| formula | space group | case | method | remark | result |
|---|---|---|---|---|---|
| MgS₀.₈₇₅Te₀.₁₂₅/Hg₀.₂₅Cd₀.₇₅S₀.₄₃₇₅Se₀.₅₆₂₅ heterostructure, strained to InP (110) | - | - | ML-HSE06 with spin–orbit coupling | this method failed a lab check | conduction-band offset (second layer minus the first layer) -1.49 eV |
| NiIn2F4 | R3m | - | ML-HSE06 | - | estimated VBM–CBM gap 2.06 eV |
| amorphous silicon-carbon (59 at.% Si and 41 at.% C, 2.180 g/cc) | - | - | ML-r²SCAN+rVV10 | a learned potential made the glass | E_form 0.37 eV/atom |
| OIr₃ | P6₃/mmc | - | ML-r2SCAN | - | Drude plasma frequency 5.95 eV |
| Zr₃In/InAs(110) interface | - | - | ML-r2SCAN | - | interface energy -0.43 J/m^2 |
| Zr₃InH₂ | Ama2 | (111) slab | ML-r2SCAN | - | vacuum work function 3.91 eV |
| LiAlH4 | P2/c | (10-1) surface | ML-r2SCAN | - | E_vac − E_VBM 6.13 eV |
| In(101) on CaMoO4(112) (scheelite structure) | - | - | ML-r²SCAN+rVV10 | this method failed a lab check | work of separation (WoS) 0.41 J/m^2 |
| ZnWO₄(110)/Nd₂O₂S(0001) junction | - | - | ML-r²SCAN+rVV10 | this method failed a lab check | work of interfacial separation 1.23 J/m^2 |
| a-S₀.₆₉Sb₀.₁₉Ga₀.₁₂ | - | - | an ML model of a learned potential | - | mass density (ρ) 3.47 g/cc |
| amorphous silicon-nitrogen (91 at.% Si and 9 at.% N, 2.313 g/cc) | - | - | ML-r²SCAN+rVV10 | a learned potential made the glass | E_form 0.12 eV/atom |
| ScAuZn₁₁ | C2/m | - | ML-r2SCAN | - | modulus of elasticity in shear 51 GPa |
| Pd₂V₃TeS₆ | Pm | Pd and Te on each other's sites, charge: 0 | ML-r2SCAN | - | defect formation energy E_form of a closely spaced antisite pair 1.40 eV |
| Ba₁₃SnRh₂Au₃ | P6₃/mmc | - | ML-r2SCAN | - | Drude plasma frequency 1.40 eV |
| amorphous silicon magnesium yttrium oxynitride (Si₀.₆Mg₀.₂₅Y₀.₁₅O₁.₂₁₈N₀.₃₀₅) | - | - | ML-r2SCAN | a learned potential made the glass | estimated Eg including tail states 3.69 eV |
| Sr3Ga2P4 | P1 | interstitial P, in the growth that favours it most | ML-r²SCAN with HSE06 band edges | further charges may be stable | defect formation energy at mid-gap 1.08 eV |